Estimates for ideal, clean interfaces

At the ML-estimated r²SCAN+rVV10 level, CoPt(101) [P4/mmm]/Cu(110) [Fm-3m] shows a work of separation W_sep of 3.24 J m-2.

At the ML-estimated r²SCAN+rVV10 level, MoO2(100) [P42/mnm]/SiC2N4(111) [Pn-3m] (remark: this method failed a lab check: work of separation) shows a work of separation W_sep of 1.21 J m-2.

At the ML-estimated r²SCAN+rVV10 level, the interface between La(001) and MnP-structured PdSi(011) (remark: this method has passed no lab check, and failed one on pairs that react) shows a work of separation W_sep of 3.01 J m-2.

At the ML-estimated r²SCAN+rVV10 level, C2/m Nb6C5(110) on Im-3m Mo(100) shows a work of separation W_sep of 4.28 J m-2.

At the ML-estimated r²SCAN+rVV10 level, F-43m ZnS(110) on Fddd Sc2S3(001) shows a work of separation W_sep of 1.19 J m-2.

According to ML-estimated r²SCAN+rVV10, Fm-3m LaTe(100) on I41/amd LuPO4(110) (remark: this method failed a lab check: work of separation) has a work of separation W_sep of 0.62 J m-2.

At the ML-estimated r²SCAN+rVV10 level, Fm-3m Au(111) on R-3m RbLaO2(0001) (remark: this method failed a lab check: work of separation) shows a work of separation W_sep of 0.52 J m-2.

According to ML-estimated r²SCAN+rVV10, MoS2(0001) [R3m]/AlN(11-20) [P63mc] has a work of separation W_sep of 0.42 J m-2.

At the ML-estimated r²SCAN+rVV10 level, VB(001) [Cmcm]/SrPd2(100) [Fd-3m] shows a work of separation W_sep of 3.06 J m-2.

According to ML-estimated r²SCAN+rVV10, Ca2Ta2O7(100) [Fd-3m]/Sr3SiO(010) [Pnma] has a work of separation W_sep of 2.65 J m-2.

At the ML-estimated r²SCAN+rVV10 level, Cr5B3(101) [I4/mcm]/YbIn(110) [Pm-3m] shows a work of separation W_sep of 3.34 J m-2.

At the ML-estimated r²SCAN+rVV10 level, Zn2SnO4(100) [Imma] [spinel (110)]/NaO(10-10) [P-62m] shows a work of separation W_sep of 1.67 J m-2.